Estimated by a model fitted to DFT

| Compound | Symmetry | System | Theory | Remark | Result |
|---|---|---|---|---|---|
| monoclinic HfO2 | P21/c | P on Hf's site next to Sn on Hf's site | ML-predicted HSE06 hybrid DFT | - | binding energy Eb for (P_Hf–Sn_Hf)′′′′′ formed from P_Hf′′′ + Sn_Hf′′ (energy cost of separating the pair) -0.45 eV |
| 4H-SiC | P6₃mc, #186 | As_C-Ti_Si pair | surrogate HSE06 hybrid DFT | shallow levels aren't counted | transition level ε(0/+1) measured down from the CBM 0.8 eV |